Surrogate-model predictions (not calculations).

[ML-r2SCAN] V11CrN8 (P4/m): free-carrier plasma frequency = 2.77 eV
[ML-r2SCAN] glassy P0.71B0.29O2.21 (remark: a learned potential made the glass): total dielectric constant (electronic + ionic) = 4.71
[ML-r2SCAN] Ag3Ir2Pd3Au (P4mm, no. 99): formation enthalpy = 0.03 eV per atom
[ML-r²SCAN, quasi-harmonic to first order] Mn6Co2C (Fm-3m): αV/3 at 300 K (r2SCAN) = 11.5 10⁻⁶/K